Ca3Y3Pt3Rh (space group P2/m) was studied in ML-DFT (r2SCAN), where its formation energy from the elements equals -0.92 eV per atom.